The numbers that follow are not calculations or measurements: all are machine-learned estimates of what the specified method would give. Some random noise has been added.

Applied to one Sc atom in an interstitial position located at the Ge(001)/Bi (arsenic type) boundary (remark: an idealized interface), ML-estimated r2SCAN meta-GGA gives the segregation energy per atom (most stable interface position minus a position inside the semiconductor) as about -0.82 eV.
Note that the ML-estimated HSE06 hybrid DFT binding energy (positive if they attract) (between neutral defects) for As on Si's site next to Sr on Si's site in zinc-blende SiGe (F-43m, an ordered alloy) is 1.3 eV.
Property: E_bind for neutral pair from neutral constituents (energy cost of separating the pair); system: a tin–ruthenium defect pair (Sn_Al–Ru_i) in alpha-alumina; ML-estimated HSE06 hybrid DFT value: -0.4 eV.
This section concerns the vacancy-centred SbSi2V cluster in germanium (remark: all defects neutral), whose total vacancy-dopant binding energy in ML-estimated HSE06 hybrid DFT is 1.7 eV.
For reference, the ML-estimated HSE06 hybrid DFT neutral-pair binding energy for 1L WSe₂ with one Cl atom adsorbed on the sheet sitting right next to Bi substituting for Se is 0.9 eV.
For the ($\mathrm{Nb_{Ge}}$–$\mathrm{Ta_{Si}}$) defect complex in zinc-blende SiGe (chemically ordered alloy), ML-estimated HSE06 hybrid DFT gives the binding energy of the complex (positive = bound) for neutral pair from neutral constituents as 2.0 eV.
At the ML-estimated HSE06 hybrid DFT level, the association energy for neutral defects (energy cost of separating the pair) for a nearest-neighbor Ni_{Ge}–Mnᵢ pair in zinc-blende Si₀.₅Ge₀.₅ (an ordered alloy) is about 1.66 eV.
